This document contains no calculations or measurements, only machine-learned estimates of what each named method would give. Some random noise has been added.

ML-estimated r2SCAN+rVV10 puts the work of separation after relaxation for an interface holding Zr at a coverage of 1.00 ML between rhodium(001) and gallium oxide (100) (β-gallia structure) (remark: this method failed a lab check: a work of adhesion's change between two substrates) at 2.64 J m⁻².
System: the tantalum(110)/titanium nitride (110) (rock salt structure) interface with 3.4 Cl atoms per square nanometre (remark: not checked against measurements); functional: ML-estimated r2SCAN; relaxed separation work (lower of the values for leaving the impurity on the film or on the substrate): about 1.4 J m⁻².
In the case of vanadium(110) bonded to hafnium carbide (110) (rock salt structure) with an amount of B equivalent to 0.40 ML in between (remark: not checked against measurements), the relaxed work of adhesion from ML-estimated r2SCAN is 4.8 J m⁻².
ML-estimated r2SCAN+rVV10 puts the relaxed separation energy per unit area for a film of indium(101) on dimolybdenum nitride (100) (anti-anatase structure) with Cl at 8.9 atoms per nm² at the interface (remark: this method has passed no lab check, and failed one on pairs that react) at 0.6 J m⁻².
According to ML-estimated r2SCAN+rVV10, the interfacial work of separation (both surfaces relaxed, impurity retained by the one that binds it more strongly) for a layer of potassium(110) on a substrate of B-terminated ditantalum boride (001) (CuAl2 structure) with 8.2e14 atoms/cm² of Cl sandwiched between them (remark: this method has passed no lab check, and failed one on pairs that react) equals about 0.7 J m⁻².
Result for an overlayer of thallium(0001) on V-terminated vanadium diboride (0001) (aluminium diboride structure) with Mn at 4.3 atoms per nm² at the buried interface (remark: not checked against measurements), ML-estimated r2SCAN level, work of separation: 2.1 J m⁻².
ML-estimated r2SCAN puts the relaxed work of adhesion for the indium(101)/Al-terminated Ta2AlC(0001) (211 MAX structure) junction incorporating 0.20 ML of P (remark: not checked against measurements) at about 0.71 J m⁻².
With ML-estimated r2SCAN+rVV10, the relaxed separation work (lower of the values for leaving the impurity on the film or on the substrate) for indium(101) on Ta-terminated tantalum nitride (0001) (tungsten carbide structure) with 0.43 ML of S between them (remark: this method has passed no lab check, and failed one on pairs that react) is about 1.58 J m⁻².
Here the relaxed film-substrate work of separation for the potassium(110)/lanthanum hexaboride (111) (calcium hexaboride structure) boundary decorated with Cl at a coverage of 2.50 ML (remark: this method has passed no lab check, and failed one on pairs that react) is given by ML-estimated r2SCAN+rVV10 as about 0.8 J m⁻².
We consider the interface between copper(111) and B-terminated tantalum diboride (0001) (aluminium diboride structure) containing B at a dose of 8.1e14 cm^-2 (remark: not checked against measurements), for which the ML-estimated r2SCAN work of separation (relaxed separated slabs minus the joined interface, per unit area, with the impurity on its preferred side) is about 1.8 J m⁻².
ML-estimated r2SCAN | palladium(001) deposited over P at a coverage of 0.55 ML on tin dioxide (110) (rutile structure) (remark: not checked against measurements) | work of separation after relaxation | 1.0 J m⁻²
The value we adopt for the ML-estimated r2SCAN work of adhesion (energy per area to part the interface into relaxed surfaces, leaving the impurity where the energy is lower) of aluminum fluoride (01-12) (rhombohedral trifluoride structure) coated with titanium nitride (001), with a sheet density of 6.2e14 P atoms per cm² at the boundary (remark: not checked against measurements) is 0.2 J m⁻².
What does ML-estimated r2SCAN give for the work of adhesion (energy per area to part the interface into relaxed surfaces, leaving the impurity where the energy is lower) of the nickel monoaluminide (110)/Sc-terminated scandium diboride (11-21) (aluminium diboride structure) interface after the addition of a sheet density of 1.1e15 Cl atoms per cm² (remark: not checked against measurements)? about 0.1 J m⁻².
